In₄O₁₁Ta₂ [P-1], Ta monovacancy (V_Ta), at the allowed chemical potentials that minimize its formation energy
functional: ML-r2SCAN with HSE06 band edges
remark: further charges may be stable
E_form (E_F at midgap): 7.10 eV

BeCu₂GeS₄ [I-42m], interstitial H atom (Hᵢ)
functional: an ML model of the study of a defect (r2SCAN+rVV10, against HSE06's band edges)
remark: further charges may be stable
ΔE_f of the defect at midgap under optimal growth conditions for its formation: 1.98 eV

InGa3P4 [P-43m], Pt on Ga's site
functional: an ML model of the study of a defect (r2SCAN, against HSE06's band edges)
remark: further charges may be stable
ΔE_f of the defect at midgap under optimal growth conditions for its formation: 2.37 eV

orthorhombic diruthenium trisilicide, C-for-Si substitution (C_Si), at the allowed chemical potentials that minimize its formation energy
functional: ML-r2SCAN with HSE06 band edges
remark: further charges may be stable
E_form (E_F at midgap): 3.29 eV

BaFGaO₄Sr₂ [I4/mcm], Ba monovacancy (V_Ba), at the allowed chemical potentials that minimize its formation energy
functional: ML-r2SCAN with HSE06 band edges
remark: further charges may be stable
E_form (E_F at midgap): -0.02 eV

ZnP2 [P21/c], interstitial H
functional: an ML model of the study of a defect (r2SCAN, against HSE06's band edges)
remark: further charges may be stable
ΔE_f of the defect at midgap under optimal growth conditions for its formation: 1.74 eV

HfMgO₄V [Cmcm], F-for-O substitution (F_O), at the allowed chemical potentials that minimize its formation energy
functional: ML-r2SCAN with HSE06 band edges
remark: further charges may be stable
E_form (E_F at midgap): 1.23 eV

Sr4MgRhO6F2 [P43], O vacancy, in the growth that favours it most
functional: ML-r2SCAN with HSE06 band edges
remark: further charges may be stable
E_form (E_F at midgap): 1.15 eV